Estimated by a model fitted to DFT

Pnma YF3(101) on P-3m1 Nd2O3(0001)
functional: estimated r²SCAN+rVV10
work of separation: 1.06 J/m²

orthorhombic Mo₂C(010) on top of hexagonal Zr(0001)
functional: estimated r²SCAN+rVV10
work of separation: 4.83 J/m²

P4/mmm Ba2Nb5O9(001) on P21/m ZrTe3(001)
functional: estimated r²SCAN+rVV10
work of separation: 1.19 J/m²

α-Ti₃SiC₂(0001) on top of cubic Rb₂S(111)
functional: estimated r²SCAN+rVV10
remark: this method failed a lab check: work of separation
work of separation: 0.68 J/m²

orthorhombic MoP₂(010) on top of hexagonal MoTe₂(0001)
functional: estimated r²SCAN+rVV10
remark: this method failed a lab check: work of separation
work of separation: 0.39 J/m²

Ta(110) on top of LaPO₄(010)
functional: estimated r²SCAN+rVV10
remark: this method failed a lab check: a work of adhesion's change between two substrates
work of separation: 0.93 J/m²

Pd(111) on Pd2Si(11−21) (Fe2P structure)
functional: estimated r²SCAN+rVV10
remark: this method has passed no lab check, and failed one on pairs that react
work of separation: 3.85 J/m²

cubic Ir(110) on top of cubic TiN(100)
functional: estimated r²SCAN+rVV10
work of separation: 3.16 J/m²

hexagonal TiB₂(101̄1) on top of cubic LuS(100)
functional: estimated r²SCAN+rVV10
work of separation: 1.84 J/m²

cubic Pd₃Sn(100) on top of trigonal CaZn₂As₂(101̄1)
functional: estimated r²SCAN+rVV10
remark: this method failed a lab check: work of separation
work of separation: 1.93 J/m²

trigonal Ti₆O(101̄0) on top of matlockite-type BaHCl(001)
functional: estimated r²SCAN+rVV10
remark: this method failed a lab check: work of separation
work of separation: 0.82 J/m²

cubic ScAl₃(111) on top of hexagonal YCu₅(101̄0)
functional: estimated r²SCAN+rVV10
work of separation: 2.7 J/m²

trigonal IrGe₄(101̄1) on top of trigonal SnS₂(0001)
functional: estimated r²SCAN+rVV10
remark: this method failed a lab check: work of separation
work of separation: 0.37 J/m²

orthorhombic AuSn₄(110) on top of cubic Ge(110)
functional: estimated r²SCAN+rVV10
remark: this method failed a lab check: work of separation
work of separation: 1.43 J/m²

hexagonal LaGa₂(0001) on top of rhombohedral As(0001)
functional: estimated r²SCAN+rVV10
work of separation: 1.92 J/m²

body-centered cubic Nb(100) on top of hexagonal BaNiO₃(112̄0)
functional: estimated r²SCAN+rVV10
remark: this method failed a lab check: work of separation
work of separation: 4.92 J/m²

cubic Mo₃Si(100) on top of hexagonal Ta₂AlC(0001)
functional: estimated r²SCAN+rVV10
work of separation: 4.96 J/m²

body-centered cubic Na(100) on top of monoclinic SrGa₄O₇(110)
functional: estimated r²SCAN+rVV10
remark: this method failed a lab check: work of separation
work of separation: 1.36 J/m²

MAX-phase V₂GaC(0001) on top of hexagonal MoTe₂(0001)
functional: estimated r²SCAN+rVV10
remark: this method failed a lab check: work of separation
work of separation: 1.79 J/m²

orthorhombic NbB(010) on top of orthorhombic TiGe₂(010)
functional: estimated r²SCAN+rVV10
work of separation: 3.68 J/m²

tetragonal CsN₃(112) on top of B1 MgO(100)
functional: estimated r²SCAN+rVV10
work of separation: 0.5 J/m²

hexagonal Pt₂Ge(112̄1) on top of hexagonal Zr₃Al₃C₅(0001)
functional: estimated r²SCAN+rVV10
work of separation: 3.35 J/m²

Ag(111) on B-ended ScB2(0001) (aluminium diboride structure)
functional: estimated r²SCAN+rVV10
remark: this method has passed no lab check, and failed one on pairs that react
work of separation: 2.86 J/m²

Cmcm ZrSi(010) on I4/mmm TiAl3(001)
functional: estimated r²SCAN+rVV10
work of separation: 4.13 J/m²

P6422 TaSi2(10-10) on R-3m NaInSe2(11-20)
functional: estimated r²SCAN+rVV10
remark: this method failed a lab check: work of separation
work of separation: 1.61 J/m²

rhombohedral Bi₂Te₃(0001) on top of hexagonal LaSeF(0001)
functional: estimated r²SCAN+rVV10
work of separation: 0.31 J/m²

marcasite-type NiSb₂(101) on top of orthorhombic Zn₂SnO₄(010) [spinel (110)]
functional: estimated r²SCAN+rVV10
remark: this method failed a lab check: work of separation
work of separation: 1.68 J/m²

cubic BaNbO₃(100) on top of full-Heusler Co₂FeAl(100)
functional: estimated r²SCAN+rVV10
work of separation: 3.98 J/m²

tetragonal FePd(101) on top of cubic Ca(100)
functional: estimated r²SCAN+rVV10
work of separation: 2.43 J/m²

Re(0001) on top of BaO-ended BaZrO₃(001)
functional: estimated r²SCAN+rVV10
remark: this method failed a lab check: a work of adhesion's change between two substrates
work of separation: 0.82 J/m²

orthorhombic CaAg(111) on top of tetragonal PdHg(101)
functional: estimated r²SCAN+rVV10
work of separation: 1.85 J/m²

hexagonal Zr₃Al₃C₅(0001) on top of tetragonal AgAlS₂(101)
functional: estimated r²SCAN+rVV10
remark: this method failed a lab check: work of separation
work of separation: 1.74 J/m²